# Approximate values from a learned model (not first-principles results)

ML-r2SCAN run on AuPt (space group P213, cubic), platinum–gold anti-site defect pair, charge: 0 finished: energy to exchange two nearby atoms = 0.38 eV
ML-r2SCAN on a learned potential's paths run on ZnCrN2 (space group Pna21, orthorhombic), zinc vacancy diffusion, path: the easiest finished: migration barrier = 0.94 eV
ML-r2SCAN run on La20In6Co3CuPt2 (space group Amm2, orthorhombic) finished: plasma frequency = 1.63 eV
ML-G0W0 with spin-orbit coupling run on Cs8Pb3HgCl16 (space group C2/m, monoclinic) finished: estimated band gap = 4.16 eV
ML-r2SCAN run on H28C28BrN3O3 (space group P-1), (301) surface, from the bulk band edges finished: ionization potential = 5.43 eV
ML-HSE06 + SOC run on Al0.875Ga0.125As/Al0.5Ga0.5As on InP(110) (remark: this method failed a lab check) finished: hole barrier from the first layer into the second = -0.21 eV
ML-r2SCAN with HSE06 band edges run on Cd3Si4Ni6O17 (space group P-1, triclinic), O_i center (remark: further charges may be stable) finished: transition level above valence band (+1/0) = 0.89 eV
ML-r2SCAN run on LaZrTa3O11 (space group P6322) finished: static dielectric constant = 33.6
ML-r2SCAN run on fcc copper, dilute Pd dopant finished: heat of solution from its element = -0.33 eV
ML-r2SCAN run on InHf2TaO8 (space group Cm, monoclinic) finished: electronic permittivity by r2SCAN = 4.61
ML-HSE06 run on S48Si39As13 glass (remark: a learned potential made the glass) finished: estimated gap without tail states = 2.87 eV
ML-r2SCAN+rVV10 run on Al (001) deposited on La2SiO5 (−101) (remark: this method failed a lab check) finished: work of separation = 0.95 J/m²
ML-HSEsol run on Ba7CaHf8O24 (space group P-3) (remark: without LO-TO splitting) finished: highest zone-center phonon = 819 cm-1
ML-r2SCAN on a learned potential's paths run on BiTi2O6 (space group C2/c, monoclinic), oxygen vacancy diffusion, ion charge: -2, path: the easiest finished: migration barrier = 0.71 eV
ML-r2SCAN+rVV10 run on YMg (100)/Bi2O2Te (101) interface (remark: this method failed a lab check) finished: work of separation = 3.20 J/m²
ML-r2SCAN+U run on Na2Mn2CrO6 (space group C2, monoclinic), V_O (q = 0) center, O-rich regime finished: formation energy = 3.69 eV
ML-r2SCANh run on Rb2MgSe2 (space group Ibam, orthorhombic) (remark: without LO-TO splitting) finished: highest zone-center phonon = 321 cm-1
ML-r2SCAN+rVV10 run on K2NaInCl4 (space group P2/m, monoclinic) finished: shear modulus = 10.2 GPa
ML-r2SCAN+rVV10 run on Ag2Ga2Se3S (space group Cc), (100) surface finished: surface energy = 0.53 J/m2
ML-r2SCAN+rVV10 run on In2GaLuP4 (space group Pc, monoclinic) finished: shear modulus = 33.3 GPa
ML-r2SCAN run on LaB2N2 (space group P4/mbm), (100) surface finished: work function = 2.51 eV
ML-r2SCAN+rVV10 run on ScPd3 (100)/LaGa2 (10-11) interface (remark: this method failed a lab check) finished: work of separation = 3.10 J/m²
ML-r2SCAN+rVV10 with HSE06 band edges run on La(111) on LaOCl(001) (matlockite structure) finished: electron barrier = 0.79 eV
ML-r2SCAN run on Li3Ca2PN4 (space group P-3m1, trigonal) finished: electronic permittivity by r2SCAN = 4.71